Rough figures, taken from calculations and perturbed at random

approximate r2SCAN run on ZrSiO4, interstitially diffusing As [-1], zircon-type finished: migration enthalpy (along [0 0 1]) = 0.43 eV
approximate r2SCAN run on Si (Fd-3m), interstitial B diffusion, diamond-cubic, charge -1 finished: rate-limiting migration barrier (in all three dimensions) = 0.81 eV